Machine-learning estimates, not calculations

estimated HSE06 gives a complex of substitutional phosphorus on the carbon sublattice and a copper atom at an interstitial site in 4H-SiC (space group P63mc) (remark: shallow levels aren't counted) a ε(+2/0) referenced to the valence band edge of 2.13 eV.
ML-HSE06 predicts that a complex of a La atom occupying an In site and a missing In atom in CuAu-I ordered InGaAs2 (an ordered alloy) (remark: shallow levels aren't counted) has a transition level above valence band (-1/-2) of 0.51 eV.